Rough figures, taken from calculations and perturbed at random.

The predicted segregation energy (from the interior of Si) for substitutional Bi on Ge or Si sites at the Si0.75Ge0.25/Si(110) interface (1.19×10¹⁴ cm⁻²) (remark: the alloy is an ordered stand-in), using approximate HSE, is about 0.0 eV.
The entry for Mg incorporated on Al or Ga sites at the Al0.25Ga0.75As/GaAs(001) heterojunction interface (0.78×10¹⁴ cm⁻²) records the approximate r²SCAN segregation energy (from the interior of Al0.25Ga0.75As) as about -0.1 eV.
Turning to Al in place of Ge or Si at the interface of Si0.5Ge0.5 on Si(111) (1.95×10¹⁴ per cm²) (remark: the alloy is an ordered stand-in), the approximate HSE segregation energy (from the interior of Si0.5Ge0.5) amounts to about 0.1 eV.
For the segregation energy (from the interior of Ge) for interstitial Cu at the Si0.5Ge0.5/Ge(001) interface (1.55×10¹⁴ cm⁻²) (remark: another sort of site lies lower; the alloy is an ordered stand-in), the approximate r²SCAN value is -0.40 eV.
The value we adopt for the approximate r²SCAN segregation energy (from the interior of Ge) of In in place of Ge or Si at the interface of Ge on Si(111) (1.95×10¹⁴ per cm²) is about 0.0 eV.
Applied to Sb in place of N at the interface of Al0.25Ga0.75N on GaN(0001) (0.71×10¹⁴ per cm²), approximate r²SCAN gives the segregation energy (from the interior of Al0.25Ga0.75N) as about -0.4 eV.
Estimated segregation energy (from the interior of Si) for P_Ge or P_Si at the Ge/Si(110) interface (1.59×10¹⁴ cm⁻²) (approximate r²SCAN): 0.02 eV.
For the segregation energy (from the interior of GaAs) for Si incorporated on Al or Ga sites at the AlAs/GaAs(001) heterojunction interface (0.78×10¹⁴ cm⁻²), the approximate r²SCAN value is about 0.1 eV.
Entry for interstitial Li at the Si0.75Ge0.25/Si(001) interface (0.84×10¹⁴ cm⁻²) (remark: the alloy is an ordered stand-in): approximate r²SCAN segregation energy (from the interior of Si) = about -0.07 eV.
In the case of substitutional P on Ge or Si sites at the Si0.5Ge0.5/Si(110) interface (1.19×10¹⁴ cm⁻²) (remark: the alloy is an ordered stand-in), the segregation energy (from the interior of Si) from approximate HSE is 0.0 eV.
